amorphous Si63Ti37 oxide was studied in ML-r²SCAN (remark: a learned potential made the glass), where its estimated bandgap with tail states equals 3.4 eV. Within ML-r²SCAN, non-crystalline P2O5-Al2O3-Y2O3 (34 mol% Al2O3 and 29 mol% Y2O3, balance P2O5) (remark: a learned potential made the glass) is found to have a low-frequency dielectric constant of 9. Within ML-r²SCAN, CsSc2OTeSe [P4mm] is found to have a rigidity modulus of 23 GPa. Al4Sr7BaO12Cl4 [#8] was studied in ML-r2SCAN+rVV10, where its bulk modulus K equals 80 GPa. The (001) face of PrP5O14 [#14] (from the bulk band edges) was studied in ML-r²SCAN (remark: 4f levels left out), where its VBM depth below vacuum equals 8.6 eV. amorphous Nb54Ba32Ti14 oxide was studied in ML-r2SCAN+rVV10 (remark: a learned potential made the glass), where its E equals 58 GPa. Within ML-r2SCAN+rVV10, Mg8Se7S [#215] is found to have a bulk modulus K of 52 GPa. KDy2CuO4 [P63/mmc] was studied in ML-r2SCAN+U, where its effective mass (holes) equals 6 m₀. Pt5WTa4 [#123] was studied in ML-r²SCAN, where its bulk modulus K equals 278 GPa. Within ML-r2SCAN and HSE06, VBaHO2 [#2] is found to have a high-frequency dielectric constant of 4.7. Within ML-r²SCAN, amorphous Al45Ni29B26 oxide (remark: a learned potential made the glass) is found to have a low-frequency dielectric constant of 8. Within ML-r²SCAN, crystalline YCuC2 on amorphous Al2O3 (remark: a learned potential made the glass) is found to have an unrelaxed Wad of 2.3 J m⁻². Pt3Hf on amorphous Al2O3, interfacial oxygen 2 nm⁻² was studied in ML-r²SCAN (remark: a learned potential made the glass; this method failed a lab check), where its EWF equals 5.1 eV. The (0001) surface of TiTePtC [P-3m1] was studied in ML-r²SCAN, where its r²SCAN ΔE_ads(O) equals 2.3 eV. Within an ML model of a learned potential, amorphous Ge16As11Ga7Se66 is found to have a mass density ρm of 4.1 g cm⁻³. Within ML-r²SCAN, amorphous Si44La34Mg22 oxide (remark: a learned potential made the glass) is found to have an estimated bandgap with tail states of 4.5 eV.